| crystal | space group | method | bulk resistivity at room temperature [μΩ cm] |
|---|---|---|---|
| HfZrPt6 | P4/mmm | ML-PBEsol + spin-orbit coupling | 14 |
| intermetallic YCu$_3$ | #63 | ML-GGA-PBEsol | 20 |
| WRu3 | P-6m2 | ML-r²SCAN | 18 |
| Ca$_2$PtSi (calcium platinum silicide) | #63 | ML-r²SCAN | 46 |
| Rh$_2$AsGa | #225 | ML-GGA-PBEsol | 39 |
| LiSnGe | P-6m2 | ML-GGA-PBEsol | 25 |
| zirconium nitride | #194 | ML-GGA-PBEsol | 27 |
| Sn$_3$O$_5$Te | #25 | ML-r²SCAN | 34 |
| FeCuAlGe (iron copper aluminum germanide) | #216 | ML-r²SCAN | 28 |
| W3Zn | P63/mmc | ML-r²SCAN | 24 |
| LiNb5Ru6 | Immm | ML-r²SCAN | 75 |
| Y5Ni6 | I41md | ML-r²SCAN | 65 |